Machine-learning estimates, not calculations

| crystal | case | method | remark | ε(+3/+2) referenced to the valence band edge [eV] |
|---|---|---|---|---|
| monoclinic HfO2 | V_Hf-Fe_i pair | estimated HSE06 | shallow levels aren't counted | 0.51 |